Machine-learning estimates, not calculations

[ML-r2SCAN+rVV10] tetragonal MoO2 (101)/β-TeO3 (0001) (remark: this method failed a lab check: work of separation): work of separation per unit area = 3.7 J/m²
[ML-r2SCAN+rVV10] hexagonal YB2 (10-10)/CsCl-type NdHg (100): work of separation per unit area = 3.9 J/m²
[ML-r2SCAN+rVV10] hexagonal ScTe (10-10)/tetragonal Th2N2Te (101) (remark: this method failed a lab check: work of separation): work of separation per unit area = 0.7 J/m²
[ML-r2SCAN+rVV10] hexagonal Ta2AlC (0001)/tetragonal Ni2B (101): work of separation per unit area = 5.4 J/m²
[ML-r2SCAN+rVV10] Pnnm CuSe2(010) on R-3c Ba3W2O9(01-12) (remark: this method failed a lab check: work of separation): work of separation per unit area = 0.3 J/m²
[ML-r2SCAN+rVV10] orthorhombic TiSi (001)/tetragonal CdZnTe2 (100) [zincblende (110)] (remark: this method failed a lab check: work of separation): work of separation per unit area = 1.3 J/m²
[ML-r2SCAN+rVV10] P6/mmm YSi2(11-20) on F-43m GaAs(111)B (remark: this method failed a lab check: work of separation): work of separation per unit area = 1.4 J/m²
[ML-r2SCAN+rVV10] Ti (0001)–YVO4 (100) interface (remark: this method failed a lab check: a work of adhesion's change between two substrates): interface separation energy = 2.9 J/m²
[ML-r2SCAN+rVV10] Cu3Au (111)–InTaO4 (010) interface (remark: this method failed a lab check: a work of adhesion's change between two substrates): interface separation energy = 1.4 J/m²
[ML-r2SCAN+rVV10] hexagonal InN (10-10)/chalcopyrite MgGeAs2 (100): work of separation per unit area = 1.6 J/m²
[ML-r2SCAN+rVV10] ε-ZnO2H2 (010)/orthorhombic BaBr2 (001): work of separation per unit area = 1 J/m²
[ML-r2SCAN+rVV10] tetragonal TiAl3 (001)/C15 LuIr2 (111): work of separation per unit area = 4.6 J/m²
[ML-r2SCAN+rVV10] B2 TiTc (111)/cubic YH2 (111): work of separation per unit area = 2.5 J/m²
[ML-r2SCAN+rVV10] P-6m2 WC(10-10) on Pm-3m HoMg(100): work of separation per unit area = 3.9 J/m²
[ML-r2SCAN+rVV10] P42/mnm CoGa3(100) on Fm-3m Co2FeAl(100): work of separation per unit area = 4 J/m²
[ML-r2SCAN+rVV10] tetragonal Nb3Si (100)/tetragonal Zr3GeO8 (001) (remark: this method failed a lab check: work of separation): work of separation per unit area = 2.6 J/m²
[ML-r2SCAN+rVV10] MAX-phase Zr2InN (0001)/SiO2 (100) [P41212] (remark: this method failed a lab check: work of separation): work of separation per unit area = 3 J/m²
[ML-r2SCAN+rVV10] tetragonal HfH2 (101)/tetragonal YSi2 (001): work of separation per unit area = 2.3 J/m²
[ML-r2SCAN+rVV10] Fe (110)–N-ended Ta2N (0001) interface (remark: this method has passed no lab check, and failed one on pairs that react): interface separation energy = 3.3 J/m²
[ML-r2SCAN+rVV10] R-3m Ba3Nb2O8(0001) on Fm-3m K2PdCl6(111): work of separation per unit area = 0.4 J/m²
[ML-r2SCAN+rVV10] rhombohedral NaNO3 (0001)/rhombohedral AlF3 (10-11): work of separation per unit area = 1 J/m²
[ML-r2SCAN+rVV10] I4/mmm In(001) on R-3m Bi3Se4(0001): work of separation per unit area = 0.4 J/m²
[ML-r2SCAN+rVV10] hexagonal Ta2AlC (0001)/CsCl-type HoHg (110): work of separation per unit area = 3.3 J/m²
[ML-r2SCAN+rVV10] hexagonal Ti (0001)/hexagonal La (0001): work of separation per unit area = 2.8 J/m²